Machine-learning estimates, not calculations

| Crystal | Space group | System | Theory | Remark | Result |
|---|---|---|---|---|---|
| monoclinic HfO2 | - | Si on Hf's site next to interstitial Be | ML-HSE06 | - | association energy for Si_Hf(0) + Be_i(0) → Si_Hf–Be_i(0) 2.04 eV |
| alpha-quartz SiO2 | - | N_O-Te_O pair | estimated HSE06 | shallow levels aren't counted | charge transition level (+3/+2) below the conduction band minimum 7.5 eV |
| monoclinic ZrO2 | - | 1NN complex of substitutional Cl on the O site with the Co interstitial | ML-estimated HSE06 | - | binding energy (positive if they attract) (Cl_O(0) + Co_i(-1) → Cl_O–Co_i(-1)) 0.53 eV |
| α-Al2O3 | - | Ge_Al-Cl_i pair | ML-predicted HSE06 | - | equilibrium binding energy at mid-gap 0.43 eV |
| bulk hexagonal BN | - | one Cd atom in place of a host B atom immediately neighbouring a single Ba atom replacing B | estimated HSE06 | shallow levels aren't counted | +2/+1 charge-state transition energy above the VBM 0.34 eV |
| rutile SnO2 | - | 1NN complex of Lu on the Sn sublattice with a single Be interstitial | ML-estimated HSE06 | - | defect-pair binding energy for Lu_Sn(-1) + Be_i(+2) → Lu_Sn–Be_i(+1) 1.28 eV |
| rutile TiO2 | - | F_O–V_O complex with charge +3 | estimated r2SCAN | - | activation energy for migration 1.02 eV |
| rhombohedral perovskite LaAlO3 | - | complex of substitutional Sb on the Al sublattice and a Cu_i interstitial | ML-estimated HSE06 | - | binding energy (positive if they attract) (between neutral defects) 0.57 eV |
| silicon | - | interstitial Cr next to interstitial O | ML-predicted HSE06 | - | binding energy (positive if they attract) (Cr_i(+1) + O_i(0) → Cr_i–O_i(+1)) 0.53 eV |
| ZnSe | F-43m | Au(i), q = +1, zinc-blende | ML-r2SCAN | - | migration barrier 0.45 eV |
| wurtzite GaN | - | Ge_Ga-Mn_Ga complex | surrogate HSE06 | shallow levels aren't counted | +1/0 charge-state transition energy above the VBM 1.17 eV |
| β-Ga2O3 | - | Ag_Ga substitution next to an extra, interstitial Co atom | ML-estimated HSE06 | - | pair binding energy (Ag_Ga(-2) + Co_i(+2) → Ag_Ga–Co_i(0)) 2.18 eV |
| 4H-SiC | - | S_Si-Li_i pair | ML-predicted HSE06 | shallow levels aren't counted | ε(0/-1) referenced to the valence band edge 2.94 eV |
| zircon-type HfSiO4 | - | complex of Ba at a Si site and I substituting for O | ML-predicted HSE06 | shallow levels aren't counted | E_C − ε(+2/+1) 6.17 eV |
| quartz-type GeO2 | - | single Ti atom replacing Ge with a single N atom replacing O as its nearest neighbour | estimated HSE06 | - | binding energy (positive if they attract) (between neutral defects) -0.24 eV |
| SrTiO3 | - | interstitial Y atoms in the +3 charge state, tetragonal | surrogate HSE06 | - | migration barrier 1.52 eV |